Machine-learning estimates, not calculations

ML-r2SCAN+rVV10 gives tetragonal barium orthoplumbate (001) with a cubic Ca3SnO (100) overlayer an interfacial work of separation of 1.23 J/m².
ML-r2SCAN+rVV10 gives Pnma CoB(110) on Pmn21 Cu2MgSiS4(010) (remark: this method failed a lab check: work of separation) an interfacial work of separation of 1.85 J/m².
ML-r2SCAN+rVV10 gives Ti(0001) on Nb-ended Nb2AlC(0001) (211 MAX structure) (remark: this method has passed no lab check, and failed one on pairs that react) an interfacial work of separation of 4.88 J/m².
ML-r2SCAN+rVV10 gives hexagonal tungsten mononitride (0001) with a monoclinic molybdenum dioxide (10-1) overlayer an interfacial work of separation of 4.2 J/m².
ML-r2SCAN+rVV10 gives monoclinic zirconium tritelluride (001) with a cubic ScPt3 (100) overlayer an interfacial work of separation of 1.91 J/m².
ML-r2SCAN+rVV10 predicts that tetragonal calcium hydride chloride (001) with a tetragonal CZTSe (001) overlayer has an interfacial work of separation of 0.23 J/m².
ML-r2SCAN+rVV10 gives Pm-3n V3Sb(100) on I4mm Pb2ZrTiO6(100) [perovskite (110)] (remark: this method failed a lab check: work of separation) an interfacial work of separation of 2.47 J/m².
ML-r2SCAN+rVV10 gives rhombohedral Bi2Te2S (0001) with a rhombohedral SrSn2As2 (0001) overlayer (remark: this method failed a lab check: work of separation) an interfacial work of separation of 0.43 J/m².